AlN(10−10) (wurtzite type)/Ni(111) interface / ML-r2SCAN+rVV10 with HSE06 band edges / n-type Schottky barrier height 3.22 eV